Surrogate-model predictions

Calculations on the nitrogen-iron pair (Nᵢ–Feᵢ) in zinc blende Si₀.₅Ge₀.₅ (#216) (an ordered alloy) with ML-predicted HSE06 (remark: shallow levels aren't counted) yield an E_CBM - E(-/0) of 0.21 eV. With surrogate HSE06, we obtain for the phosphorus-lithium pair (P_O–Li_Mg) in cubic magnesium oxide (#225) a binding energy (Li_Mg′ + P_O••••• ⇌ (Li_Mg–P_O)••••, positive means attraction) of 3.45 eV. With surrogate HSE06, we obtain for C on O's site next to a vacancy of Si in HfSiO4 (I41/amd) a binding energy (neutral pair from neutral constituents, positive means attraction) of 7.52 eV. With ML-estimated HSE06, we obtain for the chromium-carbon pair (Crᵢ–C_N) in wurtzite gallium nitride (#186) (remark: shallow levels aren't counted) an E(+/2+) - E_VBM of 1.03 eV.